Within ML-r2SCAN+rVV10, In₂₃MoAs₈Se₂₄(010) in Cm is found to have a surface energy of 0.5 J/m².

Within ML-HSE06 hybrid DFT, Bi2CuRhO6 in P21/c is found to have a predicted band gap of 0.5 eV.

Within ML-r2SCAN meta-GGA, O solute in Ag at 700 K is found to have a free energy of segregation to grain boundaries of -0.3 eV.

Within ML-r2SCAN meta-GGA, the lutetium/InAlAs₂ (110) metal-semiconductor junction is found to have an interface energy of -2.7 J/m².

NiSi4P4 in P1 was studied in ML-r2SCAN meta-GGA, where its bulk modulus equals 102 GPa.

A vacant tin site (Va_{Sn}) in ordered Sn₀.₇₅Ge₀.₂₅Te in R3m (in the growth environment that most promotes this defect) was studied in ML-r2SCAN+rVV10 with HSE06 band edges (remark: further charges may be stable), where its formation energy with Fermi level in mid gap equals -0.6 eV.

CsIn₃(SeO₃)₂F₆ in P6₃mc was studied in ML-r2SCAN meta-GGA, where its electronic permittivity by r2SCAN equals 2.6.

The (12-32) surface plane of In₃ScO₆ (indium scandium oxide) in R-3 was studied in ML-r2SCAN meta-GGA, where its surface energy equals 1.4 J/m².

the osmium diboride/aluminum phosphide (001) metal-semiconductor junction was studied in ML-r2SCAN meta-GGA, where its interface energy equals 1.7 J/m².

Ba₂SiAl₄Ge₃ in P-4m2 was studied in ML-r2SCAN meta-GGA, where its plasma frequency equals 5.0 eV.

Within ML-r2SCAN+rVV10, Li(110) on TaN-ended TaN(0001) (ε-TaN structure) (remark: this method failed a lab check) is found to have a work of separation of 3.0 J/m².

Within ML-r2SCAN meta-GGA, TaRh3 on ZnO(10-10) is found to have an interface energy of 1.6 J/m².